Approximate values from a learned model for known or invented materials (not simulated directly)

amorphous SiO2/HfO2 with a mixed-oxide dipole layer (75% Ca, 25% Ta) was studied in ML-r2SCAN (remark: a learned potential made the glass; this method failed a lab check; the HfO2 is largely crystalline), where its threshold shift equals -0.703 V. Within ML-r2SCAN, Mo alloyed with Mg (T = 700 K) is found to have a free energy of segregation to grain boundaries of -0.50 eV. Within ML-r2SCAN+rVV10, SrZr3Te2S2O18 (No. 2) is found to have a bulk modulus of 46.3 GPa. Chevrel-phase Mo3Te4(10-11) on top of triclinic Ca2V2O7(101) was studied in ML-r2SCAN+rVV10 with HSE06 band edges (remark: this method failed a lab check), where its electron barrier equals 1.34 eV. Within ML-r2SCAN+rVV10 with HSE06 band edges, a Cu3Au(111) contact to single-layer Sb2Te3 (remark: this method failed a lab check) is found to have an electron barrier of -0.26 eV. Hf13NbAl15Cu4 (No. 19) was studied in ML-r2SCAN, where its plasma frequency equals 2.22 eV. SrMgGe2O6 (No. 15) was studied in ML-r2SCAN, where its shear modulus equals 56 GPa. TiS in contact with Ge(100) was studied in ML-r2SCAN, where its interface energy equals 1.05 J/m². Within ML-r2SCAN+rVV10 with HSE06 band edges, the rhombohedral RbTbSe2(10-14)/cubic Si(110) interface, coincidence cell 3 (remark: 4f levels left out) is found to have a valence offset (film less substrate) of -1.13 eV. Within ML-r2SCAN+rVV10 with HSE06 band edges, P21 Te2O5(100) on P-6m2 GaSe(0001) is found to have a valence offset (film less substrate) of -2.81 eV. Within ML-HSE06, CaAl12O19 (P-4m2) is found to have an electronic permittivity of 2.92. RhPtSn4 (No. 123) was studied in ML-r2SCAN, where its formation energy equals -0.44 eV per atom. amorphous GaSbSe (atomic ratio Ga:Sb:Se = 7:25:68) was studied in ML-HSE06 (remark: a learned potential made the glass), where its predicted gap without tail states equals 1.51 eV. The point defect Co_Ge in ordered Ge0.3125Si0.6875 (No. 1) was studied in ML-DD-RSH-CAM (remark: further charges may be stable), where its transition level above valence band (0/-1) equals 0.56 eV. Within an ML model of an optimally tuned hybrid with spin-orbit coupling, BaSrGeO4 (No. 62) is found to have a predicted band gap of 6.88 eV. K on Ca's site in CaMnTiN3 (C2/m) was studied in ML-DD-RSH-CAM (remark: further charges may be stable), where its transition level above valence band (0/-1) equals 0.27 eV.